Predictions of a model fitted to DFT (not calculations):

## orthorhombic PdCu₃O₈Se₂Br (Pmmn)
ML-r2SCAN+rVV10 results
energy separation to the next valence band of the same spin: 0.006 eV

## RbSr2LiAlBO6 (C2/m)
ML-r2SCAN with spin–orbit coupling results
conduction band spin-splitting energy: 0.0 meV